| Compound | Space group | Case | Method | Remark | (+/0) charge transition level above the VBM [eV] |
|---|---|---|---|---|---|
| tetragonal Ag<sub>2</sub>CuPSe<sub>4</sub> | I-4 | point defect Cu<sub>P</sub> | ML-r²SCAN with HSE06 band edges | further charges may be stable | 0.24 |
| monoclinic SiSeS | C2/m | point defect P<sub>Si</sub> | ML-HSE06 | further charges may be stable | 1.62 |
| rhombohedral LiSbF<sub>6</sub> | R-3 | point defect Te<sub>Sb</sub> | ML-HSE06 | further charges may be stable | 4.83 |
| monoclinic Al<sub>8</sub>SnN<sub>8</sub> | Pm | point defect Al<sub>i</sub> | ML-HSE06 | further charges may be stable | 1.78 |
| tetragonal SrClF | P4/nmm | point defect Sb<sub>F</sub> | ML-r²SCAN with HSE06 band edges | further charges may be stable | 3.02 |
| trigonal Al<sub>4</sub>C<sub>2</sub>SeS | P3m1 | point defect Se<sub>i</sub> | ML-r²SCAN+rVV10 with HSE06 band edges | further charges may be stable | 0.91 |
| monoclinic Y<sub>4</sub>SeS<sub>5</sub> | C2/m | point defect P<sub>S</sub> | ML-HSE06 | further charges may be stable | 0.68 |
| LiGaS2 | Pna21 | interstitial Ga | ML-r²SCAN with HSE06 band edges | further charges may be stable | 3.28 |
| KNa3Hf2N12 | P-6 | Sc on Hf's site | ML-r²SCAN with HSE06 band edges | further charges may be stable | 0.43 |
| hexagonal Al<sub>2</sub>(SeO<sub>3</sub>)<sub>3</sub> | P6<sub>3</sub>/m | point defect V<sub>O</sub> | ML-HSE06 | further charges may be stable | 2.25 |
| AgGa2AsSe2 | I-4m2 | Ga on Ag's site | ML-r²SCAN with HSE06 band edges | further charges may be stable | 0.87 |
| monoclinic Ga<sub>2</sub>O<sub>3</sub> | C2/m | point defect Sc<sub>Ga</sub> | ML-r²SCAN | further charges may be stable | 0.53 |